{"formula": "Cr2InO6F3", "sg": "I422", "case": "at a temperature of 300 K", "xc": "ML-r2SCAN+rVV10", "lattice thermal conductivity without isotope scattering [W/mK]": 1.51}
{"formula": "Ca3P3N7", "sg": "P2/c", "case": "at a temperature of 300 K", "xc": "ML-r²SCAN", "lattice thermal conductivity without isotope scattering [W/mK]": 2.43}
{"formula": "Be4CdIn2Te6S2", "sg": "Cc", "xc": "ML-r²SCAN", "mean κ_lat at 300 K with no phonon–isotope scattering (r2SCAN phonon BTE) [W/mK]": 4.9}
{"formula": "zinc gallium oxide", "sg": "P31m", "case": "at a temperature of 300 K", "xc": "ML-r2SCAN+U", "lattice thermal conductivity without isotope scattering [W/mK]": 17.6}
{"formula": "In2GeS", "sg": "I-42d", "case": "temperature: 300", "xc": "ML-r2SCAN+rVV10", "mean κ_lat at 300 K with no phonon–isotope scattering (r2SCAN phonon BTE) [W/mK]": 8.2}
{"formula": "BaRaN2", "sg": "Cmce", "case": "at 300 K", "xc": "ML-r²SCAN", "lattice thermal conductivity without isotope scattering [W/mK]": 1.57}
{"formula": "ZnIn2GeP4", "sg": "I-42m", "xc": "ML-r2SCAN+rVV10", "mean κ_lat at 300 K with no phonon–isotope scattering (r2SCAN phonon BTE) [W/mK]": 35}
{"formula": "Rb2Cd5As4", "sg": "Cmcm", "xc": "ML-r2SCAN+rVV10", "mean κ_lat at 300 K with no phonon–isotope scattering (r2SCAN phonon BTE) [W/mK]": 0.82}
{"formula": "BaSr2ZnWO10", "sg": "P-1", "case": "at 300 K", "xc": "ML-r²SCAN", "lattice thermal conductivity without isotope scattering [W/mK]": 1.42}
{"formula": "InAlTeO6", "sg": "P-31c", "case": "at a temperature of 300 K", "xc": "ML-r²SCAN", "lattice thermal conductivity without isotope scattering [W/mK]": 15.9}
{"formula": "AlZn3Cd7P18", "sg": "P1", "case": "at a temperature of 300 K", "xc": "ML-r²SCAN", "lattice thermal conductivity without isotope scattering [W/mK]": 4.1}
{"formula": "Zn2OTe", "sg": "I-42d", "case": "at 300 K", "xc": "ML-r²SCAN", "lattice thermal conductivity without isotope scattering [W/mK]": 7.1}
{"formula": "NaScGe2O6", "sg": "C2/c", "case": "at 300 K", "xc": "ML-r²SCAN", "lattice thermal conductivity without isotope scattering [W/mK]": 3.01}
{"formula": "KYMgCdSe2S2", "sg": "R3m", "xc": "ML-r2SCAN+rVV10", "mean κ_lat at 300 K with no phonon–isotope scattering (r2SCAN phonon BTE) [W/mK]": 3.9}
{"formula": "BaCaY4Se4S4", "sg": "R3m", "case": "at a temperature of 300 K", "xc": "ML-r2SCAN+rVV10", "lattice thermal conductivity without isotope scattering [W/mK]": 3.3}
{"formula": "Ga2S9", "sg": "Aea2", "case": "at 300 K", "xc": "ML-r2SCAN+rVV10", "lattice thermal conductivity without isotope scattering [W/mK]": 1.05}
{"formula": "Cd2SnSiP4", "sg": "I-4", "case": "at a temperature of 300 K", "xc": "ML-r2SCAN+rVV10", "lattice thermal conductivity without isotope scattering [W/mK]": 12.6}
{"formula": "AgAuI2Cl2", "sg": "C2/c", "case": "at a temperature of 300 K", "xc": "ML-r2SCAN+rVV10", "lattice thermal conductivity without isotope scattering [W/mK]": 0.54}
{"formula": "Co2(SbO4)Br", "sg": "P21/m", "case": "at a temperature of 300 K", "xc": "ML-r2SCAN+U", "lattice thermal conductivity without isotope scattering [W/mK]": 4.7}
{"formula": "Ba3GeO5", "sg": "P21", "xc": "ML-r²SCAN", "mean κ_lat at 300 K with no phonon–isotope scattering (r2SCAN phonon BTE) [W/mK]": 0.84}
{"formula": "GdSn22NbO48", "sg": "Cmm2", "xc": "ML-r²SCAN", "mean κ_lat at 300 K with no phonon–isotope scattering (r2SCAN phonon BTE) [W/mK]": 18.5}
{"formula": "ordered MgSe0.5S0.5", "sg": "Pmc21", "xc": "ML-r²SCAN", "mean κ_lat at 300 K with no phonon–isotope scattering (r2SCAN phonon BTE) [W/mK]": 15.0}
{"formula": "CeWO4Br", "sg": "Pc", "case": "at a temperature of 300 K", "xc": "ML-r2SCAN+U", "lattice thermal conductivity without isotope scattering [W/mK]": 1.68}
{"formula": "Sc2SeS2", "sg": "Immm", "xc": "ML-r2SCAN+rVV10", "mean κ_lat at 300 K with no phonon–isotope scattering (r2SCAN phonon BTE) [W/mK]": 10.2}
{"formula": "MgAlSiH", "sg": "P3m1", "case": "at a temperature of 300 K", "xc": "ML-r²SCAN", "lattice thermal conductivity without isotope scattering [W/mK]": 6.4}
{"formula": "Fr2HgSiSe4", "sg": "C2/c", "case": "temperature: 300", "xc": "ML-r2SCAN+rVV10", "mean κ_lat at 300 K with no phonon–isotope scattering (r2SCAN phonon BTE) [W/mK]": 0.253}
{"formula": "LaY3Gd4O12", "sg": "Pm", "case": "at a temperature of 300 K", "xc": "ML-r²SCAN", "lattice thermal conductivity without isotope scattering [W/mK]": 2.02}
{"formula": "RaBeSiO4", "sg": "Cm", "case": "at 300 K", "xc": "ML-r²SCAN", "lattice thermal conductivity without isotope scattering [W/mK]": 3.3}
{"formula": "HfSn3O8", "sg": "Immm", "xc": "ML-r²SCAN", "mean κ_lat at 300 K with no phonon–isotope scattering (r2SCAN phonon BTE) [W/mK]": 29.5}
{"formula": "BaSrGaCN", "sg": "P21/m", "case": "at a temperature of 300 K", "xc": "ML-r2SCAN+rVV10", "lattice thermal conductivity without isotope scattering [W/mK]": 3.09}
{"formula": "Zn2Be4SeS5", "sg": "Cm", "case": "temperature: 300", "xc": "ML-r2SCAN+rVV10", "mean κ_lat at 300 K with no phonon–isotope scattering (r2SCAN phonon BTE) [W/mK]": 23.2}
{"formula": "YbRe3O12", "sg": "P63/m", "case": "at 300 K", "xc": "ML-r2SCAN+U", "lattice thermal conductivity without isotope scattering [W/mK]": 1.05}